Estimates, from a fitted model

# ML-estimated thermal conductivity λ [W/(m K)]; ML-estimated volume per atom [Å³]; ML-estimated modulus of compression [GPa]
SrIn2SiO6, 3.01 13.16 117
LiBiSeO, 1.07 18.09 61
AgTl2Te3I (Fm-3m), 0.297 33.2 22.3
MgCd5In2Te9, 1.24 33.6 32.8
CsRbF2, 0.89 24.4 27.0
Zr0.4Ti0.6CoSb, 13.0 17.64 133
Tl3InSe4, 0.419 28.1 25.0
CrNiO2 (R-3m), 46.1 10.27 170
CuBiOCl2, 0.79 18.91 51
Mg2P2PdO7, 3.58 11.82 83
Cd3Te6As2, 0.67 30.2 30.1
Ti0.4Si1.6Hg6O7, 1.06 16.67 66
KBiTe2, 0.78 36.3 28.4
YRuN, 19.2 14.52 199
YAg0.05Li0.95Te2, 1.21 28.4 34.1
BaSr2Ge3S9, 0.85 25.0 37.1
YbMg2As2, 3.57 23.1 55
Al2Co, 32.0 13.65 131
Zr2SmSi3 (P-4m2), 17.4 19.29 115
In2SiO5, 6.0 12.34 131
S0.98Se0.02, 1.67 25.8 9.6
ZnAl1.977Cu0.023O4, 11.4 9.46 207
Tm1.76Sc0.24Si2O7, 4.29 12.46 166
BaGaBS4, 1.55 23.0 37.7